Surrogate-model predictions

orthorhombic TiSi (110)/tetragonal CuAu (001) stack / ML-r2SCAN+rVV10 / interfacial work of separation: 3.42 J/m²
cubic LaS (100)/rhombohedral RbDyO2 (10-11) stack / ML-r2SCAN+rVV10 (remark: this method failed a lab check: work of separation) / interfacial work of separation: 0.86 J/m²
P-43m Cu3TaSe4(110) on P63mc ZnO(11-20) / ML-r2SCAN+rVV10 / interfacial work of separation: 0.78 J/m²
Cu3Au-type HfIr3 (111)/orthorhombic Si2N2O (100) stack / ML-r2SCAN+rVV10 (remark: this method failed a lab check: work of separation) / interfacial work of separation: 3.41 J/m²
pyrite CuS2 (100)/NaCl-type NaI (100) stack / ML-r2SCAN+rVV10 (remark: this method failed a lab check: work of separation) / interfacial work of separation: 0.22 J/m²
tetragonal BaAl2Te4 (100)/rhombohedral Ca2AsI (10-14) stack / ML-r2SCAN+rVV10 / interfacial work of separation: 0.32 J/m²
tetragonal Ti5Se4 (110)/bct In (001) stack / ML-r2SCAN+rVV10 / interfacial work of separation: 0.85 J/m²
cubic ScSb (100)/MgCu2-type ScNi2 (100) stack / ML-r2SCAN+rVV10 / interfacial work of separation: 2.2 J/m²
cubic SrHg (110)/CrVO4-type InVO4 (010) stack / ML-r2SCAN+rVV10 (remark: this method failed a lab check: work of separation) / interfacial work of separation: 2.19 J/m²
orthorhombic IrSi (011)/trigonal Nd2O2S (0001) stack / ML-r2SCAN+rVV10 (remark: this method failed a lab check: work of separation) / interfacial work of separation: 1.56 J/m²
cubic LaNi2 (110)/trigonal Cs2PtC2 (10-10) stack / ML-r2SCAN+rVV10 (remark: this method failed a lab check: work of separation) / interfacial work of separation: 0.71 J/m²
cubic LaB6 (111)/hexagonal Pm (0001) stack / ML-r2SCAN+rVV10 / interfacial work of separation: 2.39 J/m²
hexagonal Pt2B (10-10)/inverse perovskite Ti3AlN (111) stack / ML-r2SCAN+rVV10 / interfacial work of separation: 4.86 J/m²
tetragonal TiAl (110)/MgCu2-type YNi2 (100) stack / ML-r2SCAN+rVV10 / interfacial work of separation: 3.19 J/m²
cubic BaMoO3 (111)/hexagonal Co (0001) stack / ML-r2SCAN+rVV10 / interfacial work of separation: 3.15 J/m²
monoclinic TaSe3 (001)/tetragonal Pt2Si (101) stack / ML-r2SCAN+rVV10 / interfacial work of separation: 1.09 J/m²
hexagonal Ru (0001)/tetragonal CuAu (101) stack / ML-r2SCAN+rVV10 / interfacial work of separation: 3.52 J/m²
tetragonal ZrSiS (001)/body-centered cubic Ra (110) stack / ML-r2SCAN+rVV10 / interfacial work of separation: 1.13 J/m²
hexagonal GaS (0001)/antifluorite K2S (111) stack / ML-r2SCAN+rVV10 / interfacial work of separation: 0.21 J/m²
Pm-3m VIr3(110) on P63/mmc Ru(10-11) / ML-r2SCAN+rVV10 / interfacial work of separation: 5.62 J/m²
monoclinic CaGa4O7 (100)/orthorhombic SiS2 (100) stack / ML-r2SCAN+rVV10 / interfacial work of separation: 0.45 J/m²
Fm-3m NaCl(110) on P-43m Cu3TaSe4(110) / ML-r2SCAN+rVV10 / interfacial work of separation: 0.58 J/m²
orthorhombic Y4C5 (100)/tetragonal FePt (101) stack / ML-r2SCAN+rVV10 / interfacial work of separation: 1.87 J/m²
3C-Ag (110)/hexagonal YGa2 (11-20) stack / ML-r2SCAN+rVV10 / interfacial work of separation: 2.02 J/m²